Calculated results with some random noise added

## monoclinic ZrO2, Pd_i [+2]
approximate HSE06 results
long-range migration barrier (within the (1 0 0) plane): 3.39 eV

## SrTiO3, Mg_i in charge state +2, tetragonal
approximate r2SCAN results
diffusion barrier (in all three dimensions): 0.35 eV

## Co (space group P63/mmc), vacancy-mediated Pt_Co (V_Co partner), hcp
approximate r2SCAN results
long-range migration barrier (in all three dimensions): 0.85 eV

## YOF, Cr_i, q = +3, rhombohedral, unpaired electrons: 3
approximate r2SCAN results
remark: r2SCAN's barrier changed by +0.56 eV from the smaller supercell to the larger, so it may not be converged in the cell's size; In r2SCAN the search met a form with two or more host atoms on other elements' sites, 2.6 eV under the path's top
rate-limiting migration barrier (within the (0 0 1) plane): 3.12 eV

## In2O3 (space group Ia-3), Pd migration by the interstitial mechanism, bixbyite, charge +2, unpaired electrons: 2
approximate r2SCAN results
remark: The lowest form's or the saddle's largest moves, in the smaller cell and then in HSE06, add up to over 0.8 Å, so HSE06's value is less sure; If the spin changes on the way, to 0 unpaired electrons, the barrier in r2SCAN could be as low as 1.35 eV; If the spin changes on the way, to 0 unpaired electrons, the barrier in HSE06 could be as low as 1.25 eV
hopping barrier for long-range diffusion (in all three dimensions): 1.94 eV

## BN (space group F-43m), migration of interstitial Mo, zinc-blende, charge +2
approximate r2SCAN results
migration barrier (in all three dimensions): 1.78 eV

## zinc-blende GaAs, Si_int in the 0 charge state
approximate HSE06 results
migration barrier (in all three dimensions): 0.78 eV

## polar orthorhombic HfO2, Pd interstitial [0]
approximate r2SCAN results
migration barrier (along [0 0 1]): 1.12 eV

## YF3 (space group Pnma), -2 state of the O interstitial, orthorhombic
approximate HSE06 results
long-range migration barrier (within the (1 0 0) plane): 1.52 eV

## GaP (space group F-43m), N hopping via vacancies, zinc-blende, on P's site, paired with a vacancy of P, charge -1
approximate r2SCAN results
migration barrier (in all three dimensions): 2.36 eV

## rhombohedral LaAlO3, S_int with charge +2
approximate r2SCAN results
kinetic barrier to long-range diffusion (along [1 2 -1]): 1.21 eV

## Al2O3 (space group C2/m), Ca migration by the vacancy mechanism, θ-phase, on Al's site, paired with a vacancy of Al, charge -4
approximate r2SCAN results
remark: r2SCAN's barrier changed by +0.33 eV from the smaller supercell to the larger, so it may not be converged in the cell's size
rate-limiting migration barrier (along [0 1 0]): 3.03 eV

## anatase TiO2, vacancy-assisted Y on Ti sites (with V_Ti), q = -5
approximate HSE06 results
remark: The guest and the vacancy have formal charges of one sign, so they may repel, and be kept together only by the definition
long-range migration barrier (along [0 1 0]): 2.16 eV

## rock-salt MgO, +1 state of the interstitial H atom
approximate r2SCAN results
migration barrier (in all three dimensions): 0.47 eV

## GaSb, Zr on interstitial sites carrying total charge +1, zinc-blende, unpaired electrons: 3
approximate r2SCAN results
remark: If the spin changes on the way, to 1 unpaired electrons, the barrier in r2SCAN could be as low as 1.47 eV
migration barrier (in all three dimensions): 2.1 eV

## Ni, Pt on the Ni site paired with a Ni vacancy, fcc
approximate r2SCAN results
activation energy for migration (in all three dimensions): 1.71 eV

## litharge-type SnO, interstitial B atoms with charge +1
approximate HSE06 results
remark: r2SCAN's barrier changed by +0.57 eV from the smaller supercell to the larger, so it may not be converged in the cell's size
migration barrier (within the (0 0 1) plane): 1.51 eV

## ZrSiO4, 0 state of Sn_i, zircon-type
approximate r2SCAN results
activation energy for migration (along [0 0 1]): 0.35 eV

## Si2N2O, diffusing Cr interstitials in the +2 charge state, orthorhombic, unpaired electrons: 4
approximate HSE06 results
diffusion barrier (along [0 0 1]): 0.35 eV

## ZnO, In interstitial in the +3 charge state, wurtzite
approximate r2SCAN results
remark: r2SCAN's barrier changed by +0.34 eV from the smaller supercell to the larger, so it may not be converged in the cell's size
activation energy for migration (within the (0 0 1) plane): 1.1 eV

## ZnS (space group F-43m), Cd migration by the vacancy mechanism, zinc-blende, on Zn's site, paired with a vacancy of Zn, charge -2
approximate r2SCAN results
energy barrier for diffusion (excluding formation) (in all three dimensions): 0.98 eV

## SnO2 (space group P42/mnm), migration of interstitial manganese, rutile, charge +2, unpaired electrons: 5
approximate HSE06 results
migration energy (along [0 0 1]): 0.14 eV

## Y2O3 (space group Ia-3), migration of interstitial S, bixbyite, charge -2
approximate r2SCAN results
remark: In r2SCAN a form with the displaced host atom further from the guest, or the host further rearranged, lies up to 1.1 eV below the lowest compact form
migration barrier (in all three dimensions): 1.19 eV

## C (space group Fd-3m), N on interstitial sites in the 0 charge state, diamond-cubic, unpaired electrons: 1
approximate HSE06 results
diffusion barrier (in all three dimensions): 1.97 eV